Properties predicted by machine learning for materials that may not exist (not first-principles results)

With ML-r²SCAN, we obtain for YBiMgSiO6 [Pc] a m$_{h}$* of 3.0 mₑ. With ML-r2SCAN+rVV10, we obtain for monoclinic AgCuScCl$_{6}$ [#5] a m$_{h}$* of 2.7 mₑ. Calculations on triclinic C$_{12}$H$_{16}$CuS$_{8}$ [#1] with ML-r2SCAN+rVV10 yield a m$_{h}$* of 5 mₑ. Calculations on SrCeN2 [R-3m] with ML-r²SCAN yield a m$_{h}$* of 1.1 mₑ. Calculations on trigonal LiYMgN$_{2}$ [#156] with ML-HSE06 with spin-orbit coupling where it matters, averaged at 300 K, over all directions yield an average hole effective mass (HSE06) of 1.0 mₑ. With ML-r²SCAN, we obtain for trigonal PbSb$_{2}$Ti$_{2}$O$_{8}$ [#147] a m$_{h}$* of 2.4 mₑ. With ML-r²SCAN, we obtain for rhombohedral Sr$_{3}$(PO$_{4}$)$_{2}$ [#166] a m$_{h}$* of 3 mₑ. Calculations on orthorhombic Ba$_{2}$SrAs$_{2}$ [#72] with ML-r2SCAN+rVV10 yield a m$_{h}$* of 0.5 mₑ. Calculations on monoclinic KCuP$_{2}$Se$_{5}$ [#14] with ML-r2SCAN+rVV10 yield a m$_{h}$* of 2.6 mₑ. With ML-r²SCAN, we obtain for Rb3Ca2CdF9 [P31c] a m$_{h}$* of 10 mₑ. Calculations on Ca2CdAl2Si3O12 [P-1] with ML-r²SCAN yield a m$_{h}$* of 7 mₑ. Calculations on monoclinic K$_{3}$Bi$_{2}$(AsO$_{4}$)$_{3}$ [#15] with ML-r²SCAN yield a m$_{h}$* of 5 mₑ. With ML-r2SCAN+U, we obtain for triclinic CuMg$_{3}$Cr$_{8}$F$_{48}$ [#2] a m$_{h}$* of 23 mₑ. Calculations on triclinic Ra$_{2}$ZrSe$_{4}$ [#2] with ML-r2SCAN, averaged at 300 K, over all directions yield an avg. m$_{h}$* of 1.2 mₑ. Calculations on tetragonal CaMg$_{3}$TiP$_{4}$ [#87] with ML-r2SCAN, averaged at 300 K, over all directions yield an avg. m$_{h}$* of 1.1 mₑ. Calculations on triclinic LiMnCr$_{2}$CoO$_{7}$ [#2] with ML-r2SCAN+U yield a m$_{h}$* of 5 mₑ.